ML estimates for materials that may not exist:

[ML-r2SCAN + SOC] orthorhombic TaC2H6SeF5 (Cmc21, no. 36): valence-band spin-splitting energy = 2.10 meV
[ML-r2SCAN] orthorhombic Zn2AgMg (Pmmn, no. 59): elastic stiffness constant C33 = 126 GPa
[ML-r2SCAN] FrTa(AsO4)2 (C2/m): formation energy with SOC = -2.00 eV/atom
[ML-HSE06] Mn2LaNbN4 (Pmn21): refr. index = 2.61